ML-r2SCAN+rVV10 predicts that Fm-3m Au(110) on Pnma TiSi(110) (remark: this method failed a lab check) has a work per unit area to separate the interface into two free surfaces of 2.80 J/m².